Estimates for ideal, clean interfaces

[estimated r2SCAN+rVV10] BaMg₂Bi₂(101̄1) with a CuGaS₂(101) overlayer: interface separation energy = 0.73 J m-2